{"formula": "Li2Bi5As3Se4S9", "sg": "P-3m1", "xc": "ML-r2SCAN+rVV10 shifted to the HSE06 gap", "long-wavelength refractive index": 3.80}